Rb4Ti2Mn3PtS12 (P21); ML-r²SCAN shifted to the HSE06 gap; direct optical absorption coefficient α at λ = 589 nm 5 per μm
CaGd$_2$O$_4$ (Pnma); ML-r²SCAN shifted to the HSE06 gap; direct optical absorption coefficient α at λ = 589 nm 0 per μm